Estimated by a model fitted to DFT

compound & symmetry & system & functional & migration barrier [eV] \\
\hline
diamond-cubic elemental silicon & - & interstitial titanium diffusion, +2 charge state & estimated DFT-r2SCAN & 1.5 \\
zinc blende boron nitride & - & interstitial platinum diffusion, neutral & ML-DFT-HSE06 & 1.52 \\
AlAs & F-43m & C migration by the interstitial mechanism, zinc-blende, charge -1 & ML-estimated DFT-r2SCAN & 0.99 \\
zinc blende ZnSe & - & interstitial fluorine diffusion, +1 charge state & surrogate DFT-r2SCAN & 1.11 \\
rutile germanium(IV) oxide & - & interstitial carbon diffusion, -2 charge state & estimated DFT-r2SCAN & 1.74 \\
orthorhombic yttrium(III) fluoride & - & interstitial nitrogen diffusion, -1 charge state & ML-DFT-r2SCAN & 0.83 \\
rutile titanium(IV) oxide & - & interstitial selenium diffusion, +6 charge state & ML-estimated DFT-HSE06 & 1.16 \\
rhombohedral lanthanum aluminium oxide & - & interstitial tantalum diffusion, +2 charge state & ML-estimated DFT-r2SCAN & 2.48 \\
NiSi & Pnma & In migration by the vacancy mechanism, orthorhombic, on Si's site, paired with a vacancy of Si & estimated DFT-r2SCAN & 1.84 \\
GaP & F-43m & Pt migration by the interstitial mechanism, zinc-blende, charge +2 & ML-DFT-r2SCAN & 0.89 \\
monoclinic hafnium(IV) oxide & - & vacancy-mediated nitrogen diffusion on the oxygen sublattice, -1 charge state & ML-predicted DFT-r2SCAN & 3.2 \\
zircon-type hafnium(IV) silicate & - & vacancy-mediated chlorine diffusion on the oxygen sublattice, -1 charge state & ML-estimated DFT-HSE06 & 4.61 \\
garnet Y3Al5O12 & - & interstitial bismuth diffusion, +3 charge state & ML-DFT-HSE06 & 1.49 \\
bulk 2H-tungsten(IV) selenide & - & interstitial arsenic diffusion, +1 charge state & estimated DFT-HSE06 & 0.99 \\
tetragonal zirconium(IV) oxide & - & interstitial palladium diffusion, +4 charge state & ML-predicted DFT-r2SCAN & 2.6 \\
wurtzite aluminium nitride & - & interstitial silver diffusion, neutral & ML-estimated DFT-r2SCAN & 0.63 \\